1. Y6WO12 in R-3, #148, F_O center: ML-HSE06 (remark: further charges may be stable) transition level above valence band (+1/0) 3.66 eV
2. CuCoTeSe in I4/mmm, #139: ML-r2SCAN+rVV10 plasma frequency 2.76 eV
3. Ca6Ga2N in Fm-3m, #225: ML-GGA-PBEsol bulk modulus 36.6 GPa
4. TaNi3(010)/Mo2N(001): ML-r2SCAN+rVV10 (remark: this method failed a lab check) work of separation 4.32 J/m²
5. Ba2ScInSe5 in Cmc2_1, #36, N_Se center: ML-HSE06 (remark: further charges may be stable) transition level above valence band (0/-1) 0.68 eV
6. amorphous As27Ge8Sb6Te59: ML-r2SCAN+rVV10 (remark: a learned potential made the glass) Young's modulus 20.0 GPa
7. ScIr6AlB in F-43m: ML-HSE06 estimated band gap 0.00 eV
8. Co3Ir in Pmm2: ML-GGA-PBEsol resistivity at 300 K 15.2 μΩ cm
9. Al0.25Ga0.75As0.9375P0.0625/In0.625Ga0.375P interface, pseudomorphic on GaAs(001): ML-HSE06 + SOC (remark: this method failed a lab check) electron barrier from the first layer into the second -0.20 eV
10. (11-1)-oriented Bi2AlSe4I surface in C2/m, #12: ML-r2SCAN+rVV10 ionization potential 5.96 eV
11. P-3m1 TiSe2(0001) on 4H SiC(11-20): ML-r2SCAN+rVV10 with HSE06 band edges (remark: this method failed a lab check) electron barrier 2.04 eV
12. V6Sc5Ir in Immm, #71: ML-r²SCAN plasma frequency 1.87 eV
13. (110)-oriented Cs4Sn2Te7 surface in C2, #5, from the bulk band edges: ML-HSE06 ionization potential 4.54 eV
14. a-Al19.1Si9.2Sr8.4Sc3.2O60.2: ML-r²SCAN (remark: a learned potential made the glass) estimated gap with tail states 4.28 eV
15. SnFeBr5 in P2_1, #4: ML-r²SCAN bulk modulus 8.0 GPa
16. Sr2AlZn2PS4 in P-1, #2: ML-r2SCAN+rVV10 estimated band gap 2.20 eV
17. Na3SiTe3 in C2/m, (110) surface: ML-r²SCAN surface energy 0.24 J/m²
18. (10-10)-oriented Tb10Pt3Sb3 surface in P-62m, #189: ML-r2SCAN+rVV10 work function 3.71 eV
19. (111)-oriented FeMo3 surface in P4/mmm, #123: ML-r²SCAN work function 4.23 eV
20. ordered MgSe0.5S0.5 in R-3m, #166, T = 300 K: ML-r²SCAN isotopically pure lattice thermal conductivity 5.6 W/(m K)
21. Ca2Eu(BO3)2 in C2/c: ML-r²SCAN bulk modulus 92 GPa
22. (021)-oriented Sc2Ge3Si4 surface in Pnma, #62: ML-r²SCAN work function 4.44 eV
23. BeZn4S5 in I-4m2, #119: ML-r2SCAN and r2SCAN+rVV10 electronic permittivity 5.39
24. Sb(0001) on Sr-ended SrHfO3(010) (orthorhombic perovskite structure): ML-r2SCAN+rVV10 with HSE06 band edges electron barrier 3.81 eV